Wherever a method is named below, the value is a machine-learned estimate of what it would give, not a calculation or measurement. Some random noise has been added.

For reference, the estimated HSE06 pairing energy (neutral pair from neutral constituents, positive means attraction) for Se on O's site next to interstitial Zn in hexagonal La2O3 (P-3m1) is 0.09 eV.
Within the estimated HSE06 approximation, the binding energy (positive if they attract) (between neutral defects) for the S_O–Cl_i complex in bromellite (BeO) takes the value 0.18 eV.
Property: binding energy for neutral pair from neutral constituents (energy cost of separating the pair); system: a pair made of bismuth at the hafnium position and sulfur at the oxygen position in hafnium oxide (HfO2) (Pca21); estimated HSE06 value: 0.16 eV.
This section concerns a F–Nb defect pair (F_O–Nb_i) in monoclinic zirconium(IV) oxide (P21/c), whose binding energy of the complex for neutral defects (positive if bound) in estimated HSE06 is about 0.0 eV.
What does estimated HSE06 give for the complex binding energy for neutral pair from neutral constituents (positive if bound) of the Fe(Zn)–Znᵢ pair in cubic ZnS? about 1.58 eV.
The entry for a pair of adjacent defects in monolayer tungsten disulfide comprising substitutional silicon on the S site and a single germanium atom replacing W records the estimated HSE06 pair binding energy (energy of the isolated neutral defects minus that of the neutral pair) as 1.7 eV.
Q: What is the estimated HSE06 complex binding energy (sum of the two neutral formation energies minus that of the neutral pair) for a complex of a single manganese adatom and selenium substituting for Mo at nearest-neighbour separation in monolayer molybdenum ditelluride? A: 1.9 eV.
Based on estimated HSE06, the pair binding energy for neutral defects (isolated defects minus complex) for the platinum interstitial paired with a fluorine-for-oxygen substitution in bixbyite In<sub>2</sub>O<sub>3</sub> is estimated at 0.7 eV.
The estimated HSE06 binding energy Eb for neutral defects (energy released on pairing) for a Zr–Mn defect pair (Zr_Ge–Mnᵢ) in tetragonal GeO₂ is 0.9 eV.
In estimated HSE06, the pairing energy for neutral pair from neutral constituents (positive means attraction) associated with a nearest-neighbor Na(Zr)–v(Si) pair in zircon (ZrSiO4) is about 4.7 eV.
Result for the nearest-neighbour configuration of a single lithium adatom and an extra platinum atom on the monolayer in monolayer molybdenum diselenide, estimated HSE06 level, neutral-pair binding energy: 1.5 eV.
Using estimated HSE06, we find that the pairwise binding energy for carbon occupying one S site and the tungsten adatom side by side in monolayer tungsten disulfide (remark: all defects neutral) is 2.04 eV.
